1. amorphous SiO<sub>2</sub>/HfO<sub>2</sub> with a mixed-oxide dipole layer (50% Sr, 50% Mg, 10.9×10¹⁴ cations/cm²): ML-DFT-r2SCAN (remark: a learned potential made the glass; this method failed a lab check; the HfO2 is largely crystalline) threshold shift -0.830 V
2. a-SiO<sub>2</sub>/(Ga,Lu)O<sub>x</sub>/a-HfO<sub>2</sub> (Ga:Lu = 50:50 in the interlayer): ML-DFT-r2SCAN (remark: a learned potential made the glass; this method failed a lab check; the HfO2 is largely crystalline) threshold shift -0.078 V
3. amorphous SiO2/HfO2 with an oxide layer of 75% V and 25% Ba: ML-DFT-r2SCAN (remark: a learned potential made the glass; this method failed a lab check; the HfO2 is largely crystalline) threshold shift -0.594 V
4. a-SiO<sub>2</sub>/(Mo,Zr)O<sub>x</sub>/a-HfO<sub>2</sub> (Mo:Zr = 50:50 in the interlayer): ML-DFT-r2SCAN (remark: a learned potential made the glass; this method failed a lab check; the HfO2 is largely crystalline) threshold shift -0.177 V
5. amorphous SiO2/HfO2 with an oxide layer of 50% Sn and 50% Te: ML-DFT-r2SCAN (remark: a learned potential made the glass; this method failed a lab check; the HfO2 is largely crystalline) threshold shift -0.415 V
6. a-SiO<sub>2</sub>/(Bi,Lu)O<sub>x</sub>/a-HfO<sub>2</sub> (Bi:Lu = 75:25 in the interlayer): ML-DFT-r2SCAN (remark: a learned potential made the glass; this method failed a lab check; the HfO2 is largely crystalline) threshold shift -0.619 V
7. a-SiO<sub>2</sub>/(Cs,Ti)O<sub>x</sub>/a-HfO<sub>2</sub> (Cs:Ti = 75:25 in the interlayer): ML-DFT-r2SCAN (remark: a learned potential made the glass; this method failed a lab check; the HfO2 is largely crystalline) threshold shift -1.722 V
8. a-SiO<sub>2</sub>/(Bi,Sc)O<sub>x</sub>/a-HfO<sub>2</sub> (Bi:Sc = 50:50 in the interlayer): ML-DFT-r2SCAN (remark: a learned potential made the glass; this method failed a lab check; the HfO2 is largely crystalline) threshold shift -0.457 V
9. amorphous SiO2/HfO2 with an oxide layer of 75% Y and 25% Nb: ML-DFT-r2SCAN (remark: a learned potential made the glass; this method failed a lab check; the HfO2 is largely crystalline) threshold shift -0.284 V
10. amorphous SiO2/HfO2 with an oxide layer of 50% P and 50% Eu: ML-DFT-r2SCAN (remark: a learned potential made the glass; this method failed a lab check; the HfO2 is largely crystalline) threshold shift -0.405 V
11. amorphous SiO2/HfO2 with an oxide layer of 50% Al and 50% Na: ML-DFT-r2SCAN (remark: a learned potential made the glass; this method failed a lab check; the HfO2 is largely crystalline) threshold shift -0.846 V
12. amorphous SiO2/HfO2 with an oxide layer of 75% Ti and 25% Rb: ML-DFT-r2SCAN (remark: a learned potential made the glass; this method failed a lab check; the HfO2 is largely crystalline) threshold shift -0.692 V
13. a-SiO<sub>2</sub>/(Ac,B)O<sub>x</sub>/a-HfO<sub>2</sub> (Ac:B = 75:25 in the interlayer): ML-DFT-r2SCAN (remark: a learned potential made the glass; this method failed a lab check; the HfO2 is largely crystalline) threshold shift -0.541 V
14. a-SiO<sub>2</sub>/(Ta,Pd)O<sub>x</sub>/a-HfO<sub>2</sub> (Ta:Pd = 75:25 in the interlayer): ML-DFT-r2SCAN (remark: a learned potential made the glass; this method failed a lab check; the HfO2 is largely crystalline) threshold shift -0.456 V
15. a-SiO<sub>2</sub>/(Ag,U)O<sub>x</sub>/a-HfO<sub>2</sub> (Ag:U = 50:50 in the interlayer): ML-DFT-r2SCAN (remark: a learned potential made the glass; this method failed a lab check; the HfO2 is largely crystalline) threshold shift -0.497 V
16. a-SiO<sub>2</sub>/(Zr,Tc)O<sub>x</sub>/a-HfO<sub>2</sub> (Zr:Tc = 75:25 in the interlayer): ML-DFT-r2SCAN (remark: a learned potential made the glass; this method failed a lab check; the HfO2 is largely crystalline) threshold shift -0.213 V
17. amorphous SiO2/HfO2 with an oxide layer of 75% Ca and 25% B: ML-DFT-r2SCAN (remark: a learned potential made the glass; this method failed a lab check; the HfO2 is largely crystalline) threshold shift -0.719 V
18. a-SiO<sub>2</sub>/(W,Li)O<sub>x</sub>/a-HfO<sub>2</sub> (W:Li = 75:25 in the interlayer): ML-DFT-r2SCAN (remark: a learned potential made the glass; this method failed a lab check; the HfO2 is largely crystalline) threshold shift -0.494 V
19. a-SiO<sub>2</sub>/(Ti,Tl)O<sub>x</sub>/a-HfO<sub>2</sub> (Ti:Tl = 75:25 in the interlayer): ML-DFT-r2SCAN (remark: a learned potential made the glass; this method failed a lab check; the HfO2 is largely crystalline) threshold shift -0.349 V
20. amorphous SiO2/HfO2 with an oxide layer of 75% Ga and 25% Y: ML-DFT-r2SCAN (remark: a learned potential made the glass; this method failed a lab check; the HfO2 is largely crystalline) threshold shift -0.034 V
21. amorphous SiO2/HfO2 with an oxide layer of 75% Te and 25% Ca: ML-DFT-r2SCAN (remark: a learned potential made the glass; this method failed a lab check; the HfO2 is largely crystalline) threshold shift -0.814 V
22. a-SiO<sub>2</sub>/(Dy,Ac)O<sub>x</sub>/a-HfO<sub>2</sub> (Dy:Ac = 75:25 in the interlayer): ML-DFT-r2SCAN (remark: a learned potential made the glass; this method failed a lab check; the HfO2 is largely crystalline) threshold shift -0.445 V
23. a-SiO<sub>2</sub>/(Ca,Sc)O<sub>x</sub>/a-HfO<sub>2</sub> (Ca:Sc = 75:25 in the interlayer): ML-DFT-r2SCAN (remark: a learned potential made the glass; this method failed a lab check; the HfO2 is largely crystalline) threshold shift -0.694 V
24. a-SiO<sub>2</sub>/(Ag,U)O<sub>x</sub>/a-HfO<sub>2</sub> (Ag:U = 75:25 in the interlayer): ML-DFT-r2SCAN (remark: a learned potential made the glass; this method failed a lab check; the HfO2 is largely crystalline) threshold shift -0.714 V